{"compound": "P63mc CdSe(10-10) with a Fm-3m Au(111) overlayer", "method": "ML-r²SCAN+rVV10", "remark": "this method failed a lab check", "work of separation per unit area [J m-2]": 0.91}
{"compound": "Im-3m Fe(110)/Fm-3m GeTe(100) stack", "method": "ML-r²SCAN+rVV10 with HSE06 band edges", "remark": "this method failed a lab check", "n-SBH [eV]": 0.29}
{"compound": "Fr2NaGaP2", "space_group": "Ibam", "method": "ML-r²SCAN+rVV10", "electron band mass [m₀]": 0.29}
{"compound": "Si2ZnN", "space_group": "P63/mmc", "system": "Si–Zn antisite pair, charge: 0", "method": "ML-r2SCAN", "total energy change on exchanging the positions of two nearby atoms [eV]": 0.57}
{"compound": "CdMoTeO6", "space_group": "P-421m", "system": "Ba on Cd's site, in the growth that favours it most", "method": "ML-r²SCAN+rVV10 with HSE06 band edges", "remark": "further charges may be stable", "defect formation energy with E_F halfway between the VBM and CBM [eV]": 1.21}
{"compound": "CaPt2Ga2", "space_group": "P4/nmm", "system": "Ga–Pt antisite pair, charge: 0", "method": "ML-r2SCAN", "total energy change on exchanging the positions of two nearby atoms [eV]": 1.19}
{"compound": "Fd-3m Bi2Ir2O7(110)/Fm-3m CeO2(111) stack", "method": "ML-r²SCAN+rVV10 with HSE06 band edges", "remark": "this method failed a lab check", "n-SBH [eV]": 0.92}
{"compound": "Ru(0001) on top of orthorhombic perovskite-structured NaTaO3(010)", "method": "ML-r²SCAN+rVV10 with HSE06 band edges", "n-SBH [eV]": 0.47}
{"compound": "Na3Tm2InSe6", "space_group": "C2/m", "system": "Dy_Na defect", "method": "ML-HSE06", "remark": "further charges may be stable; 4f levels left out", "(1+/0) charge transition level above the VBM [eV]": 2.12}
{"compound": "amorphous Si0.73Al0.14B0.13O1.178N0.458", "method": "ML-r2SCAN", "remark": "a learned potential made the glass", "ε(0)": 5.26}
{"compound": "kesterite-type Ag2ZnGeSe4", "system": "H_i defect", "method": "ML-HSE06", "remark": "further charges may be stable", "(1+/0) charge transition level above the VBM [eV]": 1.23}
{"compound": "YSiO2N", "space_group": "C2/c", "system": "(010) surface, from the bulk band edges", "method": "ML-r2SCAN", "ionization potential (IP) [eV]": 5.61}